Estimated by a model fitted to DFT

film of cubic ScAl₃(111) on hexagonal Nb₂GaC(0001) | ML-estimated r2SCAN+rVV10 | interface separation energy 3.86 J/m²
film of tetragonal CuGaSe₂(110) on rock-salt KH(110) | ML-estimated r2SCAN+rVV10 | interface separation energy 1.2 J/m²
film of tetragonal FePt(100) on orthorhombic La₃TaO₇(001) | ML-estimated r2SCAN+rVV10 (remark: this method failed a lab check: work of separation) | interface separation energy 2.12 J/m²
film of rock-salt TbAs(100) on tetragonal HgCdTe₂(001) [zincblende (100)] | ML-estimated r2SCAN+rVV10 (remark: this method failed a lab check: work of separation) | interface separation energy 0.54 J/m²
film of cubic BP(111)B on orthorhombic AlInN₂(010) [wurtzite (10-10)] | ML-estimated r2SCAN+rVV10 | interface separation energy 2.91 J/m²
film of hexagonal Ho(0001) on cubic SrSe(100) | ML-estimated r2SCAN+rVV10 (remark: this method failed a lab check: work of separation) | interface separation energy 0.92 J/m²
film of zinc-blende AlSb(111)B on rhombohedral MoS₂(0001) | ML-estimated r2SCAN+rVV10 | interface separation energy 0.27 J/m²
SnO₂(101) (rutile type) covered by Zr(0001) | ML-estimated r2SCAN+rVV10 (remark: this method failed a lab check: a work of adhesion's change between two substrates) | work of interfacial separation per unit area 6.05 J/m²
film of tetragonal HfO₂(100) on cubic ZnS(100) | ML-estimated r2SCAN+rVV10 | interface separation energy 1.18 J/m²
I-42m Cu2HgGeS4(110) on I-42d AgAlS2(110) | ML-estimated r2SCAN+rVV10 | interface separation energy 0.96 J/m²
film of hexagonal Sr(0001) on monoclinic SrBi₂O₄(100) | ML-estimated r2SCAN+rVV10 (remark: this method failed a lab check: work of separation) | interface separation energy 0.49 J/m²
MoO₂(010) (tugarinovite type) covered by La(001) | ML-estimated r2SCAN+rVV10 (remark: this method has passed no lab check, and failed one on pairs that react) | work of interfacial separation per unit area 2.97 J/m²
film of cubic Ir(100) on orthorhombic ScAlN₂(010) [wurtzite (10-10)] | ML-estimated r2SCAN+rVV10 (remark: this method failed a lab check: work of separation) | interface separation energy 3.19 J/m²
MoN(0001) (δ-MoN type) covered by Ag(001) | ML-estimated r2SCAN+rVV10 (remark: this method has passed no lab check, and failed one on pairs that react) | work of interfacial separation per unit area 1.87 J/m²
film of hexagonal Re(10-10) on rhombohedral Ni₃Se₂(01-12) | ML-estimated r2SCAN+rVV10 | interface separation energy 2.85 J/m²
film of β′-TaRu(101) on monoclinic TiO(20-1) | ML-estimated r2SCAN+rVV10 | interface separation energy 3.45 J/m²
film of cubic NdB₆(111) on cubic Co₂MnGa(110) | ML-estimated r2SCAN+rVV10 | interface separation energy 2.75 J/m²
film of marcasite-type NiSb₂(010) on cubic ScPtSb(110) | ML-estimated r2SCAN+rVV10 (remark: this method failed a lab check: work of separation) | interface separation energy 1.42 J/m²
film of perovskite YScO₃(001) on zircon-type HfSiO₄(101) | ML-estimated r2SCAN+rVV10 | interface separation energy 1.87 J/m²
Fm-3m InTe(111) on I41/a SrWO4(001) | ML-estimated r2SCAN+rVV10 (remark: this method failed a lab check: work of separation) | interface separation energy 0.37 J/m²
film of rhombohedral HgIn(10-14) on orthorhombic NiSi(111) | ML-estimated r2SCAN+rVV10 | interface separation energy 2.15 J/m²
I4/mcm Cr5B3(001) on I41/a CaWO4(001) | ML-estimated r2SCAN+rVV10 (remark: this method failed a lab check: work of separation) | interface separation energy 2.37 J/m²
film of tetragonal Ba₂Nb₅O₉(001) on cubic BaSnO₃(110) | ML-estimated r2SCAN+rVV10 (remark: this method failed a lab check: work of separation) | interface separation energy 2.04 J/m²
Pm-3m CsCl(110) on P42/mnm Bi2MgO6(110) | ML-estimated r2SCAN+rVV10 | interface separation energy 0.6 J/m²